Machine-learning estimates, not calculations

Q: What does ML-predicted HSE06 give for Al on Ti's site next to W on Ti's site in tetragonal SrTiO3 (remark: shallow levels aren't counted)?
A: The transition level above valence band (+1/0) is 3.01 eV.

Task: estimate the surrogate HSE06 result for Si on the Zn sublattice in the first coordination shell of one Ge atom in place of a host Zn atom in zinc-blende ZnTe.
Answer: binding energy (Fermi level at the valence band's top) -1.11 eV